Estimates, from a fitted model

# ML-estimated heat of formation [eV/atom]
Tb3S3O2 = -3.02
CsSr3Sm6BiSe14 = -1.94
LaHg3F9 = -2.41
CoGe2 = -0.14
Ho20Os11 = -0.35
La2SnTe4 = -1.34
CeCs8ZrMo2O14 = -2.45
LuGdO = -2.15
Y2InZn9 = -0.36
Er4Sb3 = -1.12
Mo2TeO6 = -1.70
Zr2O2Se2 [C2/m, no. 12] = -2.66
Co2O3 = -1.27
BaIn2 = -0.50
Br2O5 = 0.03
CaCr2PS8 = -0.88
SiPtBr8 = -0.60
TbFeN2 = -1.06
KGeF3 = -2.60
AsF3 = -2.19
TiIO = -2.19
Sc6SnS4 = -1.74
SiF3 = -3.02
Eu2NiSO7 = -2.54
Ag3HfRh3 = -0.27
MnB2Cu = -0.23
Li8GeS6 = -1.33
Ce2Hg = -0.33
La2As3N7 = -0.50
Fe2Pt = -0.15
CaBr2O6 [C2/c, no. 15] = -0.78
Ba0.12Sr1.88ZrSnO6 = -3.14